To the reader: each result here is what a machine-learned model estimates the named functional would give, not a calculation or measurement. Some random noise has been added.

The relaxed film-substrate work of separation that surrogate r2SCAN+rVV10 assigns to Pd(001) bonded to M′-fergusonite-structured YTaO₄(010) with O at 0.86 monolayer coverage in between (remark: this method failed a lab check: a work of adhesion's change between two substrates) is 0.4 J/m2.
The surrogate HSE06 functional places the full dissociation energy (cost of separating the cluster into a vacancy and individual dopants, all neutral) for a cluster of one Ga and two S substituted next to a vacancy in diamond-cubic Ge at 5.32 eV.
For a system consisting of the Au_i-Co_Ge complex in germanium (Ge), the surrogate HSE06 complex binding energy for neutral pair from neutral constituents (> 0 is attractive) is 1.02 eV.
For reference, the surrogate r2SCAN+rVV10 work of adhesion (energy per area to part the interface into relaxed surfaces, leaving the impurity where the energy is lower) for a layer of W(110) on a substrate of bixbyite-structured Sc₂O₃(110) with F at 0.56 monolayer coverage sandwiched between them (remark: this method failed a lab check: a work of adhesion's change between two substrates) is 1.8 J/m2.
What does surrogate HSE06 give for the E_b for neutral pair from neutral constituents (positive = bound) of a complex of Sr at a substitutional site and Ta at a substitutional site in Si? 3.45 eV.
For a system consisting of interstitial Sc where Y₂In meets SiGe(100) (remark: an idealized interface), the surrogate r2SCAN solute segregation energy (energy with the dopant at its preferred interface site less that with it in the semiconductor) is -3.44 eV.
The surrogate r2SCAN relaxed film-substrate work of separation for the RuAl(110)/rock salt-structured TiC(001) boundary decorated with N at 4.0 atoms per nm² (remark: not checked against measurements) is about 2.7 J/m2.
The surrogate HSE06 complex binding energy (neutral pair from neutral constituents, > 0 is attractive) for F on Se's site next to interstitial S in 2H-WSe2 (P63/mmc) is 2.3 eV.
What does surrogate HSE06 give for the association energy (energy released on pairing) for neutral pair from neutral constituents of Mn_Al-Ga_Al in 2H-aluminum nitride? 1.0 eV.
For one Sb atom in place of a host Si atom at the buried interface of Ta₅Si₃ (relaxed from COD 1528331)-covered Si(111) (remark: an idealized interface), the interface segregation energy (referenced to the dopant inside the semiconductor, negative if the best interface site attracts it) expected from surrogate r2SCAN is -0.55 eV.
With the surrogate HSE06 functional, the binding energy of the complex (neutral defects, isolated defects minus complex) for a Ru–vacancy defect pair (Ru_i–v_B) in hexagonal BN works out to 8.0 eV.
When Sb substituting for W directly beside the W vacancy in 1L WS₂ is treated with surrogate HSE06, the neutral-pair binding energy is about 1.2 eV.
Note on the vanadium interstitial at the Si(111) face beneath a layer of Cu (remark: an idealized interface): interfacial dopant segregation energy with surrogate r2SCAN is -1.3 eV.
The surrogate HSE06 prediction for the pairing energy for neutral pair from neutral constituents (positive = bound) of the W_Sn–Pd_Sn complex in rutile tin dioxide (#136) is about 0.9 eV.
